Estimates, from a fitted model

# ML-estimated bandgap [electron volts]; ML-estimated bulk modulus [gigapascals]; ML-estimated formation enthalpy [eV/at.]; ML-estimated static dielectric constant; ML-estimated melting temperature T_m [K]
CsSb2, 0.67 15.9 -0.42 12 940
K4P3Pd3S12, 1.89 15.2 -0.81 7.8 880
SmSbO3, 3.08 77 -2.69 16 1500
BaHgSi0.03Ge0.97Se4 (#40), 2.47 30.2 -0.94 12 1100
Sr1.2Ca1.8Se3ClO8, 4.74 48.4 -2.10 9 1200
Pb0.81Ge0.19Se, 0.29 47.2 -0.44 190 1100
B2Te (#205), 1.65 81 0.03 10 1600
Al0.95Y0.05N, 5.52 193 -1.63 11 2500
Sr2Fe0.63Ni0.37TeO6, 2.89 147 -2.30 16 1800
CuGa0.15La0.85Se2 (#122), 1.55 65 -1.33 18 1400
TlPdS, 0.82 40.7 -0.36 26 930
Pb0.87Ge0.13Se, 0.24 49.3 -0.46 220 1200
Sr6Re2ON6 (#148), 1.09 81 -1.18 15 1700
GaSe0.92S0.08, 2.13 33.8 -0.89 10 1200
Ba6Eu4B14O33 (#2), 3.27 71 -3.09 9 1500
CuCeOCl2, 2.79 56 -2.37 12 1300
DyAsSe3, 1.14 44.4 -1.10 23 1100
Nd1.9Pr0.1O3, 4.80 137 -3.73 22 2400
MgZn0.1Cd0.9S2, 3.52 61 -1.22 7.6 1500
Ga2NiSeO3, 2.24 103 -1.65 11 1600
Mo0.43W0.57S0.28Se1.72, 1.66 50.1 -0.73 13 1500
MgPNO2, 6.52 111 -2.23 7.4 1600
As0.54P0.46, 0.14 30.8 -0.03 16 900
K2Hg2.7Mg0.3Ge2Se8, 2.10 21.8 -0.61 13 840